A fitted model's guesses for real and hypothetical materials (not simulated directly)

Q: What does ML-r2SCAN give for orthorhombic CsBa4Ge5 (space group No. 63)?
A: The estimated band gap is 0.00 eV.

Q: What does ML-r²SCAN+rVV10 give for monoclinic C5H6ClN3O3 (space group No. 14)?
A: The estimated band gap is 2.99 eV.

Task: estimate the ML-r²SCAN with hybrid band edges result for a-Al2O3 on a GaP substrate (remark: a learned potential made the glass; this method failed a lab check).
Answer: electron barrier 1.77 eV

Q: What does ML-r2SCAN give for a (100) slab of tetragonal Fe4Al (space group No. 87)?
A: The surface energy is 2.29 J/m².

Q: What does ML-HSE06 give for orthorhombic LaPd3As (space group No. 41)?
A: The estimated band gap is 0.00 eV.

Q: What does ML-HSE06 give for orthorhombic LiCd2AlTe4 (space group No. 36)?
A: The estimated band gap is 2.38 eV.

Q: What does ML-r²SCAN+rVV10 give for SiZrOx glass (Si:Zr = 56:44) (remark: a learned potential made the glass)?
A: The formation energy is -3.23 eV/atom.

Q: What does ML-r²SCAN+U give for triclinic Sm2Co3BW6O24 (space group No. 2)?
A: The mean electron effective mass is 9.8 electron masses.